Approximate values from a learned model for real and hypothetical materials (not calculations)

compound & space group & method & remark & result \\
\hline
Ba3Ni on amorphous Al2O3 & - & ML-r2SCAN & a learned potential made the glass; this method failed a lab check & Φ$_{m}$,eff 3.23 eV \\
trigonal Sc$_{4}$In$_{2}$N$_{3}$ & #164 & ML-r2SCAN & - & bulk modulus B 117 GPa \\
La6TcBi2OsO12 & R3m & ML-r²SCAN+U & - & hole effective mass 4.6 m_0 \\
cubic PtCuAu$_{6}$ & #225 & ML-r2SCAN & - & bulk modulus B 166 GPa \\